None of the values below was calculated or measured; each is a machine-learned estimate of what the named method would yield. Some random noise has been added.

In the case of a vacancy of Te next to P on Cd's site in zinc-blende CdTe (F-43m), the E_bind for neutral pair from neutral constituents (positive = bound) from surrogate hybrid DFT (HSE06) is about 1.3 eV.
The value we adopt for the surrogate hybrid DFT (HSE06) binding energy (positive if they attract) (between neutral defects) of a vacancy–Y defect pair (Vac(S)–Y(Mo)) in molybdenite (molybdenum disulfide) (P63/mmc) is 1.83 eV.
Modelling Ga on Mo's site next to interstitial Au in 2H-MoS2 (P63/mmc) with surrogate hybrid DFT (HSE06), one finds that the pairing energy (neutral pair from neutral constituents, energy cost of separating the pair) is 1.4 eV.
Using surrogate hybrid DFT (HSE06), we find that the binding energy Eb (isolated defects minus complex) for neutral pair from neutral constituents for a fluorine–carbon defect pair (F_{O}–C_{i}) in bixbyite diindium trioxide (Ia-3) is 0.5 eV.
